Approximate values from a learned model for real and hypothetical materials (not simulated directly)

Calculations on Fe(110) on O-ended PtCoO2(0001) (delafossite structure) with ML-r2SCAN+rVV10 (remark: this method failed a lab check) yield a Young's contact angle of 63 degrees.

With ML-HSE06+SOC, we obtain for the InxGa1−xAs (x = 0.6875)/InxAl1−xAs (x = 0.75) interface grown on GaAs(001) an estimated band gap of In0.75Al0.25As of 0.9 eV.

With ML-r²SCAN, we obtain for cubic Mn2ZnNi (Fm-3m) a bulk modulus −V(∂P/∂V) of 118 GPa.

With ML-HSE, we obtain for triclinic LaCoO3 (P-1) a sub-bandgap reflectance of 0.16.

Calculations on rhombohedral Mn3O3S (R-3) with ML-r2SCAN shifted to the HSE06 gap yield a static electronic birefringence of 0.13.

With ML-GW (G0W0 from r2SCAN), we obtain for orthorhombic MnTeVO4 (Imma) an estimated smallest direct band-gap energy Eg,dir of 1.5 eV.

With ML-r²SCAN, we obtain for monoclinic VNbPt4 (C2/m) an unscreened plasma energy of the conduction electrons of 4.1 eV.

Calculations on Li2UTeO7 (Ama2) (at 300 K) with ML-r²SCAN yield a Wigner coherence term as a percentage of total κL of 14.

Calculations on Cs4RbLa2Te4As13 (P1) with ML-r2SCAN+rVV10 yield a mean atomic volume of 35 Å3/atom.

With ML-r2SCAN+SOC, we obtain for Rb3TaSeS3 (R3m) a valence-band spin splitting Δv of 0.0 meV.

With ML-r2SCAN+rVV10, we obtain for monoclinic Rb2GeSe3 (C2/m) an estimated smallest direct band-gap energy Eg,dir of 1.9 eV.

Calculations on Mg4MnO5 (Cm) with ML-r2SCAN+U yield an energy gain of the FM state over the most stable alternative spin configuration of -72 meV per magnetic atom.

With ML-r²SCAN, we obtain for orthorhombic Ba3GaAl4 (Pmmn) an unscreened plasma energy of the conduction electrons of 2.2 eV.

With ML-r²SCAN, we obtain for tetragonal La2Pt2Au (P4/mbm) a real part of the relative permittivity at 633 nm of -1.

With ML-r2SCAN+rVV10, we obtain for rhombohedral Mn3Ca4 (R-3m) an interband imaginary permittivity ε″ at 2 eV of 9.

Calculations on orthorhombic Mn2Cr3B8N3 (Pmm2) with ML-r²SCAN yield an average speed of sound of 6.9 km s⁻¹.

Calculations on monoclinic La2OSe2 (C2/m) (at 300 kelvin) with ML-r²SCAN yield an isochoric heat capacity Cv of 1.5 MJ/(m³ K).

With ML-r²SCAN, we obtain for orthorhombic MgMnHfS4 (Pban) a vibrational free energy at 600 K of -129 meV per atom.

Calculations on BaCr2RuO6 (Cmcm) with ML-r2SCAN+U yield an electron effective mass for density of states calculations of 9 m_e.

With ML-r2SCAN+rVV10 and r2SCAN, we obtain for hexagonal SnBr2 (P6_3mc) a hole polaron stabilization energy of 92 meV.

Calculations on tetragonal Sr8P5H (I-4) with ML-r2SCAN+rVV10 yield an estimated smallest direct band-gap energy Eg,dir of 1.9 eV.

Calculations on orthorhombic Nb3Al15Sn2 (Pmn2_1) with ML-r²SCAN yield a CIELAB lightness of 82.

Calculations on monoclinic Sr5Zr2Sb2C2O10 (Cc) with ML-r2SCAN+rVV10 yield a ρ_calc of 5.3 g/cm^3.

Calculations on Ca2TeS (R3m) with ML-r2SCAN+rVV10 yield a vibrational free energy at 50 K of 28 meV per atom.

Calculations on cubic CuZn6AlSe8 (F-43m) with ML-r2SCAN+rVV10 yield an E_form (SOC) of -0.8 eV atom⁻¹.

With ML-r²SCAN, we obtain for trigonal GdCs2O4 (P-3m1) a spontaneous magnetization of 0.45 T.

With ML-r²SCAN, we obtain for hexagonal Ca3AgGa3Ge2 (P-62m) an interband imaginary permittivity ε″ at 1.5 eV of 38.

Calculations on tetragonal Na5Y4Si4O16F (I-4) (at 300 kelvin) with ML-r²SCAN yield a median group velocity of heat-carrying phonons of 3.2 km s⁻¹.

With ML-r²SCAN, we obtain for orthorhombic LaYVSb2Pt8 (Cmmm) a localised surface plasmon Q factor (−ε1/ε2) for 633 nm light of 0.0.

Calculations on the α-Al(100)/rhombohedral CuInO2(11-20) interface with ML-r2SCAN+rVV10 with HSE06 band edges (remark: this method failed a lab check) yield a hole barrier height of 1.7 eV.

Calculations on Pr2RhB10 (Pbam) with ML-r²SCAN yield an average speed of sound of 5.4 km s⁻¹.

Calculations on Al0.6875Ga0.3125As0.4375P0.5625/Si0.46875Ge0.53125 on GaAs(110) with ML-HSE06+SOC yield an estimated band gap of Al0.6875Ga0.3125As0.4375P0.5625 of 1.9 eV.